amorphous Fe43S25Sb32
functional: ML-r2SCAN+rVV10
remark: a learned potential made the glass
Young's modulus (Y): 51.6 GPa

amorphous Si79As18Al3 oxide
functional: ML-r2SCAN+rVV10
remark: a learned potential made the glass
density: 2.53 g/cm3

Mn4InGe in #10
functional: ML-DFT (r2SCAN)
predicted electronic band gap: 0.00 eV

AgAlSe2 in #122, substitutional Cl on the Se site
functional: ML-hybrid DFT (HSE06)
remark: further charges may be stable
E(1+/0) - E_VBM: 2.27 eV

Mg(0001)/LaOBr(001) interface
functional: ML-r2SCAN+rVV10
remark: this method failed a lab check
work of separation (WoS): 0.19 J/m²

amorphous As24Sb43Se33
functional: an ML model of a learned potential
density: 5.39 g/cm3

MnSbO2Br in #12
functional: ML-r2SCAN+rVV10
remark: without LO-TO splitting
maximum zone-center phonon frequency (no LO-TO splitting): 619 cm^-1

SrY2O4 in Cmcm, Mn on Y's site
functional: ML-r2SCAN with HSE06 band edges
remark: further charges may be stable
E(0/1-) - E_VBM: 2.88 eV

amorphous Se91Co9 oxynitride with 27% N
functional: ML-r2SCAN with HSE06's shift
remark: a learned potential made the glass; this method failed a lab check
predicted Tauc optical gap: 3.29 eV

C9H5N3 in #14, substitutional S on the N site
functional: ML-r2SCAN+rVV10 with HSE06 band edges
remark: further charges may be stable
E(1+/0) - E_VBM: 1.17 eV

FeVO4 in #63
functional: ML-DFT (r2SCAN)
static dielectric constant ε_0: 15.7

Ag3HgSb2P2O12 in #35
functional: ML-DFT (r2SCAN)
heat of formation: -1.39 eV atom⁻¹